Estimates for ideal, clean interfaces

Crystal; Method; Remark; Result
Nb3Sn (111)/MgAl2Se4 (0001) interface; ML-predicted r²SCAN+rVV10; this method failed a lab check: work of separation; ideal work of separation (W_sep) 0.7 J m-2
PdCu3 (110)/Zr5Te6 (11-20) interface; ML-predicted r²SCAN+rVV10; -; ideal work of separation (W_sep) 2.5 J m-2
YCu5 (0001)/WN (10-10) interface; ML-predicted r²SCAN+rVV10; -; ideal work of separation (W_sep) 2.6 J m-2
interface between Ni (001) and ScN (001); ML-predicted r²SCAN+rVV10; this method failed its lab check; separation work 2.3 J m-2
Pt (100)/Ba2CaWO6 (110) interface; ML-predicted r²SCAN+rVV10; this method failed a lab check: work of separation; ideal work of separation (W_sep) 1.6 J m-2
P42/nmc HfO2(100) on Cmcm InI(010); ML-predicted r²SCAN+rVV10; -; ideal work of separation (W_sep) 0.6 J m-2
P4/nmm Ba2OTe(001) on Fm-3m ScN(100); ML-predicted r²SCAN+rVV10; -; ideal work of separation (W_sep) 0.4 J m-2
Cu15Si4 (100)/Pt (100) interface; ML-predicted r²SCAN+rVV10; -; ideal work of separation (W_sep) 4.7 J m-2
LiGa (111)/Dy (0001) interface; ML-predicted r²SCAN+rVV10; -; ideal work of separation (W_sep) 1.7 J m-2
hexagonal NbN (10-12)/In (101) interface; ML-predicted r²SCAN+rVV10; -; ideal work of separation (W_sep) 2.6 J m-2
TiAlN2 (001) [rock salt (100)]/HgF2 (110) interface; ML-predicted r²SCAN+rVV10; this method failed a lab check: work of separation; ideal work of separation (W_sep) 4.1 J m-2
Fm-3m VN(100) on C2/m Al2O3(100); ML-predicted r²SCAN+rVV10; this method failed a lab check: work of separation; ideal work of separation (W_sep) 2 J m-2